Machine-learning estimates, not calculations

{"formula": "beta-Ga2O3", "sg": "C2/m", "case": "(La_Ga–Mo_Ga) defect complex", "xc": "ML-predicted HSE06", "binding energy of the complex for Fermi level at the conduction band minimum (positive = bound) [eV]": 0.09}
{"formula": "α-quartz SiO2", "case": "vacancy-mediated nitrogen diffusion on the oxygen sublattice, charge state 0", "xc": "ML-estimated HSE06", "migration barrier [eV]": 4.67}
{"formula": "zinc-blende InP", "sg": "F-43m", "case": "yttrium incorporated on the indium sublattice next to interstitial vanadium", "xc": "ML-predicted HSE06", "binding energy of the complex for Fermi level in the middle of the gap (positive = bound) [eV]": 0.21}
{"formula": "Al2O3", "sg": "C2/m", "case": "Ru migration by the interstitial mechanism, θ-phase, charge +3", "xc": "ML-r²SCAN", "migration barrier [eV]": 1.19}
{"formula": "c-Si", "case": "(Cl_Si–Ni_i) defect complex", "xc": "surrogate HSE06", "binding energy of the complex for Cl_Si[0] + Ni_i[0] → (Cl_Si–Ni_i)[0] (positive = bound) [eV]": 0.58}
{"formula": "4H-SiC", "sg": "P63mc", "case": "Cl on Si's site next to P on Si's site", "xc": "ML-HSE06", "binding energy of the complex for neutral defects (positive = bound) [eV]": 1.55}
{"formula": "garnet Y3Al5O12", "case": "migration of the tellurium interstitial, charge state -2", "xc": "surrogate r²SCAN", "migration barrier [eV]": 1.19}
{"formula": "bromellite (BeO)", "case": "(N_i–Ni_i) defect complex", "xc": "surrogate HSE06", "binding energy of the complex for N_i[3−] + Ni_i[2−] → (N_i–Ni_i)[5−] (positive = bound) [eV]": -0.49}